ML estimates for known or invented materials.

Task: estimate the ML-r2SCAN with HSE06's shift result for glassy Si0.6Al0.4O1.31N0.33 (remark: a learned potential made the glass; this method failed a lab check).
Answer: predicted Eg (Tauc) 5.7 eV

Q: What does ML-r2SCAN with HSE06's shift give for amorphous Ta62Zr38 oxide (remark: a learned potential made the glass; this method failed a lab check)?
A: The predicted Eg (Tauc) is 4.7 eV.

Q: What does ML-r2SCAN with HSE06's shift give for glassy Al2O3–Y2O3 (54 mol% Al2O3, 46 mol% Y2O3) (remark: a learned potential made the glass; this method failed a lab check)?
A: The predicted Eg (Tauc) is 5.7 eV.

Q: What does ML-r2SCAN with HSE06's shift give for glassy (ZnO)0.63(GeO2)0.29(WO3)0.08 (remark: a learned potential made the glass; this method failed a lab check)?
A: The predicted Eg (Tauc) is 3.5 eV.

Task: estimate the ML-r2SCAN with HSE06's shift result for amorphous Li64P23B13 oxide (remark: a learned potential made the glass; this method failed a lab check).
Answer: predicted Eg (Tauc) 6.8 eV

Q: What does ML-r2SCAN with HSE06's shift give for glassy As34Sb22Te28Se16 (at.%) (remark: a learned potential made the glass; this method failed a lab check)?
A: The predicted Eg (Tauc) is 0.8 eV.

Q: What does ML-r2SCAN with HSE06's shift give for glassy (Sc2O3)0.284(TiO2)0.365(HfO2)0.284(Ta2O5)0.068 (remark: a learned potential made the glass; this method failed a lab check)?
A: The predicted Eg (Tauc) is 4.4 eV.

Q: What does ML-r2SCAN with HSE06's shift give for glassy (TeO2)0.851(Al2O3)0.149 (remark: a learned potential made the glass; this method failed a lab check)?
A: The predicted Eg (Tauc) is 3.7 eV.

Task: estimate the ML-r2SCAN with HSE06's shift result for glassy Ge23P36Te41 (at.%) (remark: a learned potential made the glass; this method failed a lab check).
Answer: predicted Eg (Tauc) 0.5 eV

Task: estimate the ML-r2SCAN with HSE06's shift result for glassy Si0.94Ti0.06O0.3N1.13 (remark: a learned potential made the glass; this method failed a lab check).
Answer: predicted Eg (Tauc) 3.5 eV

Task: estimate the ML-r2SCAN with HSE06's shift result for glassy (ZnO)0.414(In2O3)0.149(SnO2)0.23(WO3)0.207 (remark: a learned potential made the glass; this method failed a lab check).
Answer: predicted Eg (Tauc) 3.3 eV

Task: estimate the ML-r2SCAN with HSE06's shift result for amorphous In21S58Se21 (remark: a learned potential made the glass; this method failed a lab check).
Answer: predicted Eg (Tauc) 1.7 eV